ML estimates for real and hypothetical materials (not first-principles results):

When MgHPt7Au9 [P-6m2] is calculated with ML-r2SCAN+rVV10, the bulk modulus is 201 GPa.
When FeGa4MgGdO10 [P21/m] is calculated with ML-DFT-r2SCAN, the bulk modulus is 175 GPa.